Learned estimates of DFT results for possibly hypothetical materials:

| Formula | Space group | Theory | Result |
|---|---|---|---|
| tetragonal AlCsF₆KLi | P4/nbm | ML-DFT-r2SCAN | hole mass 7 m_e |
| orthorhombic BaFFeKO₅W | Imm2 | ML-r²SCAN+U | hole mass 10 m_e |
| rhombohedral CdGa₃₀GdP₃₁S₂ | R3 | ML-DFT-r2SCAN | hole mass 0.9 m_e |
| hexagonal KTi(C₂O₄)₂·2H₂O | P6₂22 | ML-r²SCAN+rVV10 | hole mass 18 m_e |
| orthorhombic As₃BP₄ | Imm2 | ML-DFT-r2SCAN | hole mass 0.4 m_e |
| orthorhombic AgCuS | Fddd | ML-DFT-r2SCAN | hole mass 0.8 m_e |
| monoclinic F₄SbTl | P2₁/c | ML-DFT-r2SCAN | hole mass 2.8 m_e |
| SrNi2(PO4)2·2H2O | C2/m | ML-r²SCAN+U | hole mass 6 m_e |
| GaAl2F9 | P-3m1 | ML-r²SCAN+U | hole mass 5 m_e |
| orthorhombic MnNa₂O₆Si₂ | Pnnm | ML-r²SCAN+U | hole mass 16 m_e |
| monoclinic BaMg₅Sb₄ | Pm | ML-r²SCAN+rVV10 | hole mass 0.4 m_e |
| orthorhombic H₄N₂O₂S | Fdd2 | ML-r²SCAN+rVV10 | hole mass 5 m_e |
| orthorhombic CsCuTe | Cmcm | ML-r²SCAN+rVV10 | hole mass 0.7 m_e |
| tetragonal AgI₄K₅ | I4/mmm | ML-r²SCAN+rVV10 | hole mass 1.0 m_e |
| Sr4Ca2Hf3Th3N12 | C2 | ML-DFT-r2SCAN | hole mass 1.1 m_e |
| tetragonal PbS₄Sr | P4/nbm | ML-DFT-r2SCAN | hole mass 0.6 m_e |
| rhombohedral FrLuPo₂ | R-3m | ML-r²SCAN+rVV10 | hole mass 0.4 m_e |
| monoclinic BeCs₂SeTe | P2₁/m | ML-r²SCAN+rVV10 | hole mass 1.2 m_e |
| cubic LaLiNiSn | F-43m | ML-DFT-r2SCAN | hole mass 0.4 m_e |
| orthorhombic Bi₂Ce₂Mn₂Rb₂Te₉ | P222₁ | ML-r²SCAN+rVV10 | hole mass 4 m_e |
| triclinic Al₂Ge₂In₄Se₁₂Sn | P-1 | ML-r²SCAN+rVV10 | hole mass 1.6 m_e |
| cubic F₆IrLa | Fm-3m | ML-DFT-r2SCAN | hole mass 10 m_e |
| orthorhombic Al₄O₉P₂ | Pbam | ML-DFT-r2SCAN | hole mass 4 m_e |
| monoclinic NaO₄RhTi | P2₁/c | ML-r²SCAN+rVV10, without spin-orbit coupling, averaged at 300 K, over all directions | mean hole mass 4 mₑ |